Surrogate-model predictions

platinum (111) deposited on indium monotelluride (111) by surrogate r2SCAN+rVV10 -> W_sep 2.53 J/m²